Estimated by a model fitted to DFT

Crystal, Symmetry, System, Method, Result
In2O3, Ia-3, "interstitial Nb diffusion, bixbyite, charge +2", ML-estimated HSE06, energy barrier for diffusion (excluding formation) 1.7 eV
GeO2, -, "+1 state of interstitially diffusing Ga, rutile", estimated r2SCAN, migration barrier 0.73 eV
SnO2, P42/mnm, "-1 state of N in interstitial configuration, rutile", ML-HSE06, hopping barrier for long-range diffusion 1.66 eV
rhombohedral LaAlO3, -, In interstitial in the +1 charge state, ML-estimated r2SCAN, long-range migration barrier 1.12 eV